Estimates for ideal, clean interfaces

Formula	Functional	Remark	Work of separation [J/m²]
Pm-3m ScPt(111) on P-3m1 Hf2N2S(0001)	estimated r2SCAN+rVV10	this method failed a lab check: work of separation	1.73
TlErS2 (0001) (R-3m)/Sm2O2S (0001) (P-3m1) interface	estimated r2SCAN+rVV10	-	0.23
SrZnF4 (112) (I41/a)/LuTaO4 (010) (P2/c) interface	estimated r2SCAN+rVV10	-	1.52
Pb(111) on Ta-ended Ta2B(001) (CuAl2 structure)	estimated r2SCAN+rVV10	this method has passed no lab check, and failed one on pairs that react	2.44
Sn (110) (I41/amd)/Rh2S3 (001) (Pbcn) interface	estimated r2SCAN+rVV10	this method failed a lab check: work of separation	1.67
Co2MnSi (111) (Fm-3m)/YOF (0001) (R-3m) interface	estimated r2SCAN+rVV10	this method failed a lab check: work of separation	1.02
TiSb2 (112) (I4/mcm)/Sb2TeSe2 (0001) (R3m) interface	estimated r2SCAN+rVV10	this method failed a lab check: work of separation	0.47
P63/mmc PtSn(10-10) on Cmcm HfGe2(010)	estimated r2SCAN+rVV10	-	1.91
RhSi (110) (FeSi structure)/Li (110) interface	estimated r2SCAN+rVV10	this method has passed no lab check, and failed one on pairs that react	2.43
Mg(0001) on TiO2-ended SrTiO3(001) (cubic perovskite structure)	estimated r2SCAN+rVV10	this method failed a lab check: a work of adhesion's change between two substrates	1.3
Pt (110) (Fm-3m)/WSi2 (001) (I4/mmm) interface	estimated r2SCAN+rVV10	-	5.02
KLuS2 (0001) (R-3m)/La2SiO5 (100) (P21/c) interface	estimated r2SCAN+rVV10	-	0.49